Within ML-DFT-r2SCAN, Hf$_{6}$Ru$_{5}$Rh (Immm) is found to have a modulus of rigidity (G) of 95 GPa.
Mg$_{3}$Cd$_{5}$SbN (P4mm) was studied in ML-r²SCAN, from the Fermi surface, where its average plasma frequency equals 4.46 eV.
the Ba$_{3}$Hg$_{3}$Te$_{2}$Se$_{4}$(212) surface (Pnma) was studied in ML-r²SCAN+rVV10, where its VBM depth below vacuum equals 4.72 eV.
the CdMn$_{4}$S$_{5}$(120) surface (I4/m) was studied in ML-r²SCAN+rVV10, where its surface energy γ equals 0.67 J m-2.
The (10-1) surface of LaAg3Cl6 (C2) was studied in an ML model of the study of adsorption in HSE06 (starting from r²SCAN's structures), where its E$_{ad}$ of O using HSE06 equals 2.66 eV.
the Pa$_{9}$V$_{2}$Ge$_{3}$RuS(10$\bar{1}$1) surface (P$\bar{6}$m2) was studied in ML-DFT-r2SCAN, where its electron work function equals 3.40 eV.
Within ML-DFT-HSE06, Ba$_{8}$SrPd$_{4}$ (C2/m) is found to have an estimated bandgap energy of 0.00 eV.
Within ML-r²SCAN+rVV10 with HSE06 band edges, YCuO$_{2}$ (11$\bar{2}$0) deposited on lanthanum stannate (100) is found to have a valence band offset ΔE$_{v}$ (positive if lower in La$_{2}$Sn$_{2}$O$_{7}$) of 1.70 eV.